These calculated values have been blurred a little, so none is exact

| compound | space group | case | functional | result |
|---|---|---|---|---|
| monoclinic HfO2 | P21/c | Ti on Hf's site next to Y on Hf's site | approximate HSE06 hybrid DFT | (-1/0) acceptor level above the valence band 0.91 eV |
| monoclinic hafnium zirconate | Pc, No. 7 | Y<sub>Zr</sub>-Y<sub>Zr</sub> complex, compositionally ordered alloy | approximate HSE06 hybrid DFT | binding energy E<sub>b</sub> (energy cost of separating the pair) for Y<sub>Zr</sub><sup>-1</sup> + Y<sub>Zr</sub><sup>-1</sup> → (Y<sub>Zr</sub>-Y<sub>Zr</sub>)<sup>-2</sup> -0.32 eV |